Surrogate-model predictions

Formula, Space group, System, Theory, Result
monoclinic zirconia, -, carbon–tungsten defect pair (C_O–W_Zr), ML-hybrid DFT (HSE06), binding energy (positive if they attract) (between neutral defects) 3.4 eV
3C-silicon carbide, "F-43m, cubic", "migration of the Ta_Si–V_Si pair, q=+2", ML-hybrid DFT (HSE06), migration barrier 6.22 eV